Bi3PbIn4 in I4/mcm by ML-r2SCAN+rVV10 => mean sound speed 1.2 km/s
Mn5Li in Cmmm by ML-r2SCAN => mean sound speed 3.1 km/s
PdRhTe4 in P2/m by ML-r2SCAN+rVV10 => mean sound speed 2.1 km/s
Co4PrP12 in Im-3 by ML-r2SCAN => mean sound speed 5.0 km/s
BaSrBiO4 in Cmcm by ML-r2SCAN+U => mean sound speed 2.9 km/s
SnAuS2 in Cc by ML-r2SCAN+rVV10 => mean sound speed 1.6 km/s
RhAg4Mg2CaSr4 in C2/m by ML-r2SCAN => mean sound speed 1.9 km/s
IrSnTiScMg in P1 by ML-r2SCAN => mean sound speed 2.9 km/s